Estimated by a model fitted to DFT

4H-SiC (P63mc), Sn replacing a C atom next to Ti replacing a Si atom by surrogate HSE06 => binding energy (positive if they attract) (Sn_C(+1) + Ti_Si(0) → Sn_C–Ti_Si(+1)) 0.79 eV
diamond cubic Si (Fd-3m), nearest-neighbour pair of Pt at a site normally held by Si and Co at an interstitial site by ML-estimated HSE06 => binding energy in the neutral charge state 1.24 eV
anatase TiO2, single Cu interstitial as a nearest neighbour of the Sn_Ti substitutional defect by ML-HSE06 => defect-pair binding energy for Sn_Ti(0) + Cu_i(+3) → Sn_Ti–Cu_i(+3) 0.01 eV
cuprite Cu2O, complex of the P-on-O substitution and Mg occupying one Cu site at nearest-neighbour separation by ML-estimated HSE06 => binding energy for E_F pinned at the valence band's top 0.16 eV
monoclinic HfO2, nearest-neighbor pair of a Si atom occupying a Hf site and substitutional Sc on the Hf sublattice by ML-HSE06 => energy released by the reaction Sc_Hf(-1) + Si_Hf(-2) → Sc_Hf–Si_Hf(-3) -0.19 eV
wurtzite AlN, nearest-neighbor pair of an extra, interstitial carbon atom and a scandium atom occupying an aluminum site by ML-HSE06 => binding energy (positive if they attract) (Sc_Al(0) + C_i(-2) → Sc_Al–C_i(-2)) 0.88 eV
zinc-blende GaAs, Sn_Ga substitution beside Cl replacing an As atom by ML-HSE06 => complex binding energy, Cl_As(+2) + Sn_Ga(+1) → Cl_As–Sn_Ga(+3) -0.79 eV
quartz-type GeO2, Cl on O's site next to Te on O's site by surrogate HSE06 => binding energy (positive if they attract) (Cl_O(0) + Te_O(0) → Cl_O–Te_O(0)) 0.48 eV
monoclinic ZrO2, Zn_Zr substitutional defect as a nearest neighbour of a single N atom replacing O by surrogate HSE06 => defect-pair binding energy for N_O(+2) + Zn_Zr(-2) → N_O–Zn_Zr(0) 1.81 eV
zinc-blende ZnSe, substitutional sulfur on the selenium sublattice next to a zirconium atom occupying a zinc site by ML-HSE06 => binding energy (Fermi level at the conduction band's bottom) 0.24 eV
β-Si3N4, Fe_i-H_i pair by ML-HSE06 => binding energy for Fe_i(+1) + H_i(-1) → Fe_i–H_i(0) 1.75 eV
InGaZnO4 (P2/m), 1NN complex of La occupying one In site with a single B atom replacing Zn, an ordered alloy by ML-estimated HSE06 => binding energy (positive if they attract) (Fermi level at the conduction band's bottom) 0.27 eV
zinc-blende InP, nearest-neighbor pair of a Be_i interstitial and tin in place of one indium atom by surrogate HSE06 => neutral binding energy 0.3 eV
wurtzite ZnO, nearest-neighbour pair of B at a site normally held by Zn and a single C atom replacing Zn by surrogate HSE06 => binding energy at E_F = the valence band's top -0.02 eV
β-Ga2O3, nearest-neighbour pair of C substituting for O and substitutional Fe on the Ga site by ML-predicted HSE06 => binding energy (Fermi level at the host's own trapped hole's level) -0.12 eV
molybdenite (MoS2) (P63/mmc), nearest-neighbor pair of an oxygen interstitial and a H_i interstitial by surrogate HSE06 => E_B (neutral) 0.31 eV
tetragonal SrTiO3, nearest-neighbour configuration of the Y_Sr substitutional defect and Ca occupying one Sr site by ML-HSE06 => charge-conserving binding energy for Ca_Sr(0) + Y_Sr(+1) → Ca_Sr–Y_Sr(+1) -0.17 eV
CuAu-I ordered InGaAs2 (P-4m2), Ge occupying one Ga site in the first coordination shell of the Ga monovacancy, an ordered alloy by ML-predicted HSE06 => binding energy (attraction positive) for Ge_Ga(+1) + v_Ga(-2) → Ge_Ga–v_Ga(-1) 0.62 eV
rhombohedral perovskite LaAlO₃, pair made of a substitutional beryllium impurity at the aluminum site and the vanadium interstitial by ML-predicted HSE => binding energy (positive if they attract) (Be_Al(-1) + vanadium_i(+4) → Be_Al–vanadium_i(+3)) 1.82 eV
α-quartz SiO2, Fe on Si's site next to Hf on Si's site by surrogate HSE06 => binding energy (positive if they attract) (Fermi level at mid-gap) -0.01 eV
Hf0.5Zr0.5O2 in hafnia's polar orthorhombic form, with Hf and Zr in alternate (001) planes, P substituting for Hf paired with an extra, interstitial Co atom by surrogate HSE06 => association energy for P_Hf(-3) + Co_i(-1) → P_Hf–Co_i(-4) 1.32 eV
SiGe, ordered as zinc blende (the real alloy is random), Sn on Ge's site next to Zr on Ge's site by ML-estimated HSE06 => Fermi-level-dependent binding energy at the valence band's top 0.03 eV
bulk hexagonal BN, nearest-neighbor pair of a Cu atom at an interstitial site and Al on the B site by ML-HSE06 => pair binding energy at total charge 0 1.67 eV
HfSiO4 (I41/amd), complex of nitrogen at an oxygen site and tantalum at a silicon site by ML-predicted HSE06 => binding energy (positive if they attract) (N_O(-1) + Ta_Si(+1) → N_O–Ta_Si(0)) 0.9 eV